Estimates, from a fitted model

# ML-estimated total thermal conductivity [W/m·K]; ML-estimated bulk modulus B [GPa]; ML-estimated formation enthalpy [eV/atom]; ML-estimated highest optical phonon frequency [cm⁻¹]
Rb3Bi2I6Cl3 is 0.236, 13.6, -1.15, 216
CsAgSe is 0.59, 21.5, -0.83, 155
FePSe4 is 3.56, 28.1, -0.29, 467
Ge0.93Sn0.07 is 9.6, 71, -0.01, 293
Sb3Te4Pb2Cl3O8 is 0.83, 37.1, -1.14, 586
ZrAg7 is 35.7, 104, -0.06, 179
Ba3Sb4Sn2 is 2.19, 36.5, -0.83, 162
NbCu3Se0.19S3.81 is 3.51, 43.6, -0.71, 433